Rough figures, taken from calculations and perturbed at random.

The E_seg per defect for a Σ17(530) grain boundary in Cu with S for its tight atom, according to approximate DFT-r2SCAN, is -1.09 eV.
Approximate DFT-r2SCAN puts the E_seg per defect for a (101̄5) GB in Ru with interstitial O at site 2 and with S and C substituting for Ru at the expanded and compressed sites, respectively at -0.86 eV.
As for In substituting for Si in plane 2 (site 1, 4 Si neighbors) at the a-Ti₀.₃₃Si₀.₆₇/Si interface, sample 4, the segregation energy with respect to a bulk site with approximate r2SCAN (VASP, relaxed, spin orbit: False) comes out at about -0.27 eV.
Note that the approximate DFT-r2SCAN upper bound on the 3D migration barrier for Li migration by the interstitial mechanism in GeO2 (P42/mnm, rutile, charge +1) is 2.5 eV.
Using approximate DFT-r2SCAN, we find that the upper bound on the 3D migration barrier for Ni-vacancy-assisted migration of Ni-site W in orthorhombic NiSi (#62) is 2.8 eV.
Applied to Ta-vacancy-assisted migration of Ta-site Pd in bcc Ta (#229), approximate DFT-r2SCAN gives the solute-vacancy binding energy (positive = attractive) as about 0.30 eV.
For Zn on the Al site complexed with Cl on the O site in α-Al₂O₃ (#167), the (+/0) donor level above the valence band expected from approximate DFT-r2SCAN is -0.02 eV.
Using approximate r2SCAN (VASP, relaxed, cutoff ev: 450, datasets: semicore), we find that the segregation energy with respect to a bulk site for S in a void on the film side of the a-Ti₀.₅₀Si₀.₅₀/Si interface (sample 1, site 2, coordinated by 1 Ti and 4 Si) is about -2.5 eV.
Entry for C incorporated on the As sublattice at the Al₀.₅Ga₀.₅As-on-GaAs(001) interface (1.56×10¹⁴ cm⁻²): approximate DFT-HSE06 segregation energy E_seg from the Al₀.₅Ga₀.₅As interior = -0.1 eV.
Density functional theory with approximate DFT-r2SCAN puts the unrelaxed W_ad for SiO₂ with a Ti₃Ta overlayer (remark: a learned potential made the glass) at about 3.3 J/m².
Estimated E_rel (substitutional, Ge atomic layer 2, main interface site = 0) for B in place of Ge at the interface of GaAs on Ge(001) (1.55×10¹⁴ per cm²) (approximate DFT-HSE06): about 0.0 eV.
Here the acceptor ionization energy (0/-) for N on the O site in hexagonal GeO₂ is given by approximate DFT-HSE06 as 3.7 eV.
For the segregation energy at the most favorable site for Ta in the Cu matrix (T = 500 K), the approximate DFT-r2SCAN value is -0.58 eV.
For Si₀.₅Ge₀.₅ on Ge(001) with a substitutional C impurity (Ge or Si site) at the interface (1.55×10¹⁴ cm⁻²) (remark: the alloy is an ordered stand-in), the shift in band alignment of Si₀.₅Ge₀.₅ with respect to germanium at the approximate DFT-r2SCAN level of theory is 0.01 eV.
Based on approximate DFT-r2SCAN, the segregation energy E_seg from the AlAs interior for Sn in place of Al or Ga at the interface of AlAs on GaAs(001) (1.56×10¹⁴ per cm²) is estimated at -0.01 eV.
Evaluating the Schottky barrier Φ_n for VB/InAs(001) (remark: this method failed its lab check) with approximate r2SCAN with HSE06 band edges gives about -0.1 eV.
What does approximate DFT-HSE06 give for the segregation energy E_seg from the Si₀.₅Ge₀.₅ interior of the Si₀.₅Ge₀.₅/Si(111) heterostructure with an interfacial Ge or Si atom replaced by P (1.95×10¹⁴ cm⁻²) (remark: the alloy is an ordered stand-in)? about 0.0 eV.
Estimated migration energy for two-dimensional diffusion in the (0 0 1) plane for Ta diffusing interstitially in wurtzite ZnO (#186, q = +5) (remark: In r2SCAN a form with the displaced host atom further from the guest, or the host further rearranged, lies up to 0.8 eV below the lowest compact form) (approximate DFT-r2SCAN): about 1.42 eV.
